Learned estimates of DFT results for materials that may not exist (not simulated directly):

Calculations on non-crystalline (Al2O3)0.533(La2O3)0.336(SiO2)0.131 with ML-r2SCAN with HSE06's shift (remark: a learned potential made the glass; this method failed a lab check) yield an estimated Tauc gap of 6.0 eV. Calculations on non-crystalline Si0.93Y0.07O1.196N0.513 with ML-r2SCAN with HSE06's shift (remark: a learned potential made the glass; this method failed a lab check) yield an estimated Tauc gap of 5.2 eV.